Output of a DFT surrogate for possibly hypothetical materials

Crystal & Symmetry & Functional & Remark & Result \\
\hline
Mo(110)/single-layer MoTe2 contact & - & ML-r2SCAN+rVV10 with HSE06 band edges & this method failed a lab check & electron injection barrier 0.65 eV \\
Pnma Ni2Ge(101) on P63/mmc MoTe2(0001) & - & ML-r2SCAN+rVV10 with HSE06 band edges & this method failed a lab check & electron injection barrier 0.44 eV \\
O6 Ru1 Y3 & #148 & ML-r2SCAN+rVV10 & - & conduction-band effective mass 14.3 m0 \\
Bi1 Pd4 Pt5 & #139 & ML-r2SCAN+rVV10 & - & formation energy per atom -0.07 eV/atom \\